LaIn₂Cu₃ [Cmmm] was studied in ML-r2SCAN, where its imaginary dielectric function ε2 (interband only) at 1.5 eV equals 23.1.

Y₂SbAg₃ [Pmm2] was studied in ML-r2SCAN, where its imaginary dielectric function ε2 (interband only) at 1.5 eV equals 17.0.

Within ML-r2SCAN, Sc₅CS₄ [I4/m] is found to have an imaginary dielectric function ε2 (interband only) at 1.5 eV of 2.30.

Y₄CH₂S [P2/m] was studied in ML-r2SCAN, where its imaginary dielectric function ε2 (interband only) at 1.5 eV equals 6.3.

Within ML-r2SCAN, Y₅Al₃Cu₄ [P4/n] is found to have an imaginary dielectric function ε2 (interband only) at 1.5 eV of 23.2.

Within ML-r²SCAN+rVV10, Th6P2IHf3 [Pm] is found to have an imaginary dielectric function ε2 (interband only) at 1.5 eV of 32.1.

Pd₃RhCa₈ [C2/m] was studied in ML-r²SCAN+rVV10, where its imaginary dielectric function ε2 (interband only) at 1.5 eV equals 17.0.

Within ML-r2SCAN, Hf₂V₃N₃ [C2/c] is found to have an imaginary dielectric function ε2 (interband only) at 1.5 eV of 23.9.

Within ML-r2SCAN, Ta₄W₄Mo₃ [C2/m] is found to have an imaginary dielectric function ε2 (interband only) at 1.5 eV of 29.9.

MgAuIn5 [P4/mmm] was studied in ML-r2SCAN, where its imaginary dielectric function ε2 (interband only) at 1.5 eV equals 34.2.

GaSn₂Sb [I4̄2d] was studied in ML-r²SCAN+rVV10, where its imaginary dielectric function ε2 (interband only) at 1.5 eV equals 17.3.

Within ML-r2SCAN, Sr₃Sc₉Si₄Te₂₄ [C2/m] is found to have an imaginary dielectric function ε2 (interband only) at 1.5 eV of 3.00.

Ba₂Sr₃Ag₅As₅ [P6̄2m] was studied in ML-r2SCAN, where its imaginary dielectric function ε2 (interband only) at 1.5 eV equals 3.79.

Pd₃Ag₂Zr [Fd3̄m] was studied in ML-r2SCAN, where its imaginary dielectric function ε2 (interband only) at 1.5 eV equals 24.5.

Y₂Pd₅Zn₅ [Pmmm] was studied in ML-r2SCAN, where its imaginary dielectric function ε2 (interband only) at 1.5 eV equals 14.0.

YCrFeCoSi₂ [Pmmm] was studied in ML-r2SCAN, where its imaginary dielectric function ε2 (interband only) at 1.5 eV equals 24.0.

HfVPd4Rh2 [P4/mmm] was studied in ML-r2SCAN, where its imaginary dielectric function ε2 (interband only) at 1.5 eV equals 37.7.

Within ML-r2SCAN, La₈Zn₂Cu₃Sb₇ [C2] is found to have an imaginary dielectric function ε2 (interband only) at 1.5 eV of 15.5.

YPd₂Ga₅ [I4/mmm] was studied in ML-r2SCAN, where its imaginary dielectric function ε2 (interband only) at 1.5 eV equals 30.7.

Within ML-r2SCAN, Nb₂CoC [R3̄m] is found to have an imaginary dielectric function ε2 (interband only) at 1.5 eV of 30.9.

Within ML-r2SCAN, La5Nb2Ga2Ag3 [Cmce] is found to have an imaginary dielectric function ε2 (interband only) at 1.5 eV of 27.2.

Sr2Pt4Mg3Si [P-4m2] was studied in ML-r2SCAN, where its imaginary dielectric function ε2 (interband only) at 1.5 eV equals 21.9.

La₃AgAl₃Si₂ [P6̄2m] was studied in ML-r2SCAN, where its imaginary dielectric function ε2 (interband only) at 1.5 eV equals 31.8.

Within ML-r2SCAN, RaY₃Al₄In₆Cu₄ [P4/mmm] is found to have an imaginary dielectric function ε2 (interband only) at 1.5 eV of 31.3.